Estimated by a model fitted to DFT

La(111) (Fm-3m) grown on LiGa(111) (Fd-3m) by ML-estimated r²SCAN+rVV10 -> W_sep 1.48 J/m2
Ir(111) (Fm-3m) grown on ZnSb(010) (Pbca) by ML-estimated r²SCAN+rVV10 (remark: this method failed a lab check: work of separation) -> W_sep 2.56 J/m2
Nb(110) (Im-3m) grown on YCuO2(10-10) (P63/mmc) by ML-estimated r²SCAN+rVV10 (remark: this method failed a lab check: work of separation) -> W_sep 2.19 J/m2
MnPd(101) (P4/mmm) grown on TaB2(0001) (P6/mmm) by ML-estimated r²SCAN+rVV10 -> W_sep 3.98 J/m2
Zr2Ni(211) (I4/mcm) grown on Ta4N5(100) (I4/m) by ML-estimated r²SCAN+rVV10 -> W_sep 3.86 J/m2
SrMg(100) (Pm-3m) grown on MoP(10-11) (P-6m2) by ML-estimated r²SCAN+rVV10 -> W_sep 2.58 J/m2
WSi2(001) (I4/mmm) grown on Sr(10-10) (P63/mmc) by ML-estimated r²SCAN+rVV10 -> W_sep 2.4 J/m2
Os(0001)–Ti-terminated Ti2SnC(0001) (211 MAX type) interface by ML-estimated r²SCAN+rVV10 (remark: this method has passed no lab check, and failed one on pairs that react) -> W_sep 5.74 J/m2
V3Sb(110) (Pm-3n) grown on GaAs(110) (F-43m) by ML-estimated r²SCAN+rVV10 (remark: this method failed a lab check: work of separation) -> W_sep 3.62 J/m2
TaSi2(10-10) (P6422) grown on CdSnP2(110) (I-42d) by ML-estimated r²SCAN+rVV10 (remark: this method failed a lab check: work of separation) -> W_sep 1.96 J/m2
Cu(111)–MgF2(101) (rutile type) interface by ML-estimated r²SCAN+rVV10 (remark: this method failed a lab check: a work of adhesion's change between two substrates) -> W_sep 0.48 J/m2
Nb3Pt(110) (Pm-3n) grown on TiRe(110) (Pm-3m) by ML-estimated r²SCAN+rVV10 -> W_sep 5.19 J/m2
Rh(110) (Fm-3m) grown on ZrSiS(001) (P4/nmm) by ML-estimated r²SCAN+rVV10 -> W_sep 2.19 J/m2
Co2MnGa(110) (Fm-3m) grown on Ti3AlC(111) (Pm-3m) by ML-estimated r²SCAN+rVV10 -> W_sep 4.33 J/m2
ZnIn2Te4(100) (I-4) grown on Ba2PbO4(001) (I4/mmm) by ML-estimated r²SCAN+rVV10 -> W_sep 0.37 J/m2
Pm-3m NbIr3(100) on Pm-3m MgAu(100) by ML-estimated r²SCAN+rVV10 -> W_sep 3.74 J/m2
LiPd(10-11) (P-6m2) grown on YZn(110) (Pm-3m) by ML-estimated r²SCAN+rVV10 -> W_sep 2.49 J/m2
Ta2C(0001) (P-3m1) grown on KMgF3(100) (Pm-3m) by ML-estimated r²SCAN+rVV10 (remark: this method failed a lab check: work of separation) -> W_sep 0.91 J/m2
BaMg2As2(0001) (P-3m1) grown on KMgH3(110) (Pm-3m) by ML-estimated r²SCAN+rVV10 -> W_sep 0.76 J/m2
Nb2C(201) (Pnma) grown on Ca2Ge(100) (Pnma) by ML-estimated r²SCAN+rVV10 (remark: this method failed a lab check: work of separation) -> W_sep 1.77 J/m2
Cu(001)–YVO4(110) (zircon type) interface by ML-estimated r²SCAN+rVV10 (remark: this method failed a lab check: a work of adhesion's change between two substrates) -> W_sep 0.85 J/m2
Fm-3m NiSi2(111) on P4/nmm SnO(001) by ML-estimated r²SCAN+rVV10 (remark: this method failed a lab check: work of separation) -> W_sep 0.52 J/m2
ThCl4(100) (I41/amd) grown on NaCl(110) (Fm-3m) by ML-estimated r²SCAN+rVV10 -> W_sep 0.14 J/m2
Ca3SiO(001) (Pnma) grown on ScVO4(101) (I41/amd) by ML-estimated r²SCAN+rVV10 -> W_sep 1.79 J/m2
MoP(10-11) (P-6m2) grown on PbSe(110) (Fm-3m) by ML-estimated r²SCAN+rVV10 (remark: this method failed a lab check: work of separation) -> W_sep 1.65 J/m2
CuGaSe2(110) (I-42d) grown on BaSrTi2O6(100) (I4mm) [perovskite (110)] by ML-estimated r²SCAN+rVV10 -> W_sep 0.76 J/m2
Pb(111)–V-terminated V3Si(001) (A15 type) interface by ML-estimated r²SCAN+rVV10 (remark: this method has passed no lab check, and failed one on pairs that react) -> W_sep 2.14 J/m2
Ni2B(110) (I4/mcm) grown on NbTe4(100) (P4/mcc) by ML-estimated r²SCAN+rVV10 -> W_sep 1.86 J/m2
Fm-3m Rh(100) on Fm-3m Au(100) by ML-estimated r²SCAN+rVV10 -> W_sep 3.48 J/m2
I4/mcm Hf2Si(001) on P63/m Nb3S4(10-10) by ML-estimated r²SCAN+rVV10 -> W_sep 2.73 J/m2
Lu(0001) (P63/mmc) grown on Nb5Se4(110) (I4/m) by ML-estimated r²SCAN+rVV10 -> W_sep 2.34 J/m2
P2/c ScNbO4(110) on Pm-3m CsAu(110) by ML-estimated r²SCAN+rVV10 -> W_sep 0.53 J/m2